Properties predicted by machine learning for possibly hypothetical materials (not calculations).

With ML-DFT-r2SCAN, we obtain for the (112) tetragonal SrHgBr$_{4}$ surface (No. 88) an IP of 7.1 eV.
Calculations on the (120) orthorhombic CaTaAsO$_{6}$ surface (No. 33) with ML-DFT-r2SCAN yield an IP of 6.7 eV.
With ML-DFT-r2SCAN, we obtain for the (010) orthorhombic BaAg$_{2}$SnS$_{4}$ surface (No. 23) an IP of 5.6 eV.
With ML-r2SCAN+rVV10, we obtain for the (010) orthorhombic KSmMnSe$_{3}$ surface (No. 63) (remark: 4f levels left out) an IP of 3.6 eV.
With ML-DFT-r2SCAN, we obtain for the (2-1-12) surface of SrTiSeO6 (P312) an IP of 7.0 eV.
With ML-r2SCAN+rVV10, we obtain for the (11-2) surface of Se5S (C2/c) an IP of 5.3 eV.
Calculations on the (201) orthorhombic Cu$_{3}$FeO$_{4}$ surface (No. 65) with ML-r2SCAN+U yield an IP of 5.3 eV.
With ML-r2SCAN+rVV10, we obtain for the (103) surface of BaGeF4 (P4/nmm) an IP of 6.1 eV.
With ML-DFT-r2SCAN, we obtain for the (102) tetragonal ZnIn$_{2}$GeP$_{4}$ surface (No. 121) an IP of 5.4 eV.
Calculations on the (42-1) surface of Bi7VSb24S48 (Cm) with ML-r2SCAN+rVV10 yield an IP of 5.1 eV.
With ML-DFT-r2SCAN, we obtain for the (100) triclinic Na$_{2}$BSO$_{4}$F$_{3}$ surface (No. 2) an IP of 7.4 eV.
Calculations on the (01$\bar{1}$8) rhombohedral KNb$_{3}$O$_{6}$(SiO$_{3}$)$_{2}$ surface (No. 155) with ML-DFT-r2SCAN yield an IP of 7.1 eV.
Calculations on the (0001) rhombohedral HgSbSSeI surface (No. 166) with ML-r2SCAN+rVV10 yield an IP of 5.9 eV.
With ML-DFT-r2SCAN, we obtain for the (111) tetragonal TaVO$_{5}$ surface (No. 85) an IP of 8.3 eV.
Calculations on the (101) orthorhombic Cs$_{2}$LiBiO$_{3}$ surface (No. 62) with ML-DFT-r2SCAN yield an IP of 3.5 eV.
With ML-DFT-r2SCAN, we obtain for the (331) cubic AgAsF$_{6}$ surface (No. 225) an IP of 8.0 eV.
With ML-DFT-r2SCAN, we obtain for the (100) surface of C15H13NO2 (P-1) an IP of 5.2 eV.
Calculations on the (0001) trigonal NbInO$_{4}$F$_{5}$ surface (No. 147) with ML-r2SCAN+rVV10 yield an IP of 8.2 eV.
Calculations on the (010) monoclinic Sr$_{11}$Co$_{2}$N$_{10}$ surface (No. 8) with ML-DFT-r2SCAN yield an IP of 2.3 eV.
Calculations on the (110) monoclinic K$_{3}$Ca$_{2}$NbO$_{6}$ surface (No. 4) with ML-DFT-r2SCAN yield an IP of 3.3 eV.
With ML-DFT-r2SCAN, we obtain for the (121) orthorhombic PbLa$_{2}$ZrO$_{7}$ surface (No. 74) an IP of 5.7 eV.
With ML-DFT-r2SCAN, we obtain for the (001) tetragonal PbBi$_{2}$Nb$_{2}$O$_{9}$ surface (No. 139) an IP of 5.6 eV.
Calculations on the (100) tetragonal FeIn(PO$_{4}$)$_{2}$ surface (No. 119) with ML-DFT-r2SCAN yield an IP of 7.9 eV.
With ML-DFT-r2SCAN, we obtain for the (010) orthorhombic Cs$_{2}$SrCdAs$_{2}$ surface (No. 26) an IP of 1.6 eV.
With ML-DFT-r2SCAN, we obtain for the (110) tetragonal MgTiO$_{3}$ surface (No. 140) an IP of 6.6 eV.
Calculations on the (001) tetragonal Sr$_{2}$MnTeO$_{6}$ surface (No. 87) with ML-r2SCAN+U+rVV10 yield an IP of 3.3 eV.
With ML-DFT-r2SCAN, we obtain for the (241) monoclinic Cd$_{13}$Fe$_{2}$O$_{16}$ surface (No. 12) an IP of 4.8 eV.
With ML-r2SCAN+rVV10, we obtain for the (120) monoclinic TbTlTe$_{2}$Se$_{2}$ surface (No. 14) (remark: 4f levels left out) an IP of 4.8 eV.
Calculations on the (110) tetragonal Al$_{2}$SeS$_{2}$ surface (No. 109) with ML-DFT-r2SCAN yield an IP of 6.1 eV.
With ML-r2SCAN+rVV10, we obtain for the (0001) rhombohedral Ca$_{2}$TeBr$_{2}$ surface (No. 166) an IP of 6.2 eV.
With ML-DFT-r2SCAN, we obtain for the (110) monoclinic MgGa$_{2}$ZrN$_{4}$ surface (No. 7) an IP of 4.9 eV.
With ML-DFT-r2SCAN, we obtain for the (110) tetragonal LiInS$_{2}$ surface (No. 122) an IP of 6.5 eV.